Within ML-r2SCAN+rVV10, Ce(001) on SiC(110) (zinc blende structure) (remark: this method failed a lab check) is found to have an ideal work of separation (W_sep) of 3.3 J/m2.